InGa2AlBi2Sb2 [Pmm2] by ML-r2SCAN -> estimated VBM–CBM gap 0.0 eV